Output of a DFT surrogate for possibly hypothetical materials (not simulated directly):

We ran ML-r2SCAN on Ni2Ge (space group P21/m) and found that its energy of formation is -0.22 eV per atom.